crystalline Al<sub>3</sub>Ca deposited on a-Al<sub>2</sub>O<sub>3</sub>, with 7 O/nm² at the interface was studied in ML-r2SCAN meta-GGA (remark: a learned potential made the glass), where its unrelaxed work of separation equals 2.41 J/m². Tl3Ag on amorphous HfO2 was studied in ML-r2SCAN meta-GGA (remark: a learned potential made the glass), where its unrelaxed work of separation equals 0.34 J/m². CuSi deposited on a-Al<sub>2</sub>O<sub>3</sub> was studied in ML-r2SCAN meta-GGA (remark: a learned potential made the glass), where its unrelaxed work of separation equals 1.20 J/m². Within ML-r2SCAN meta-GGA, Rh<sub>3</sub>Pd deposited on a-SiO<sub>2</sub> (remark: a learned potential made the glass) is found to have a unrelaxed work of separation of 0.53 J/m². Mg<sub>3</sub>Fe deposited on a-Al<sub>2</sub>O<sub>3</sub> was studied in ML-r2SCAN meta-GGA (remark: a learned potential made the glass), where its unrelaxed work of separation equals 1.51 J/m². Hf<sub>3</sub>Ca deposited on a-HfO<sub>2</sub> was studied in ML-r2SCAN meta-GGA (remark: a learned potential made the glass), where its unrelaxed work of separation equals 3.05 J/m². Within ML-r2SCAN meta-GGA, crystalline RuTc deposited on a-HfO<sub>2</sub> (remark: a learned potential made the glass) is found to have a unrelaxed work of separation of 1.90 J/m². Within ML-r2SCAN meta-GGA, Ti3Ru on amorphous ZrO2 with 7 O/nm² between them (remark: a learned potential made the glass) is found to have a unrelaxed work of separation of 3.81 J/m².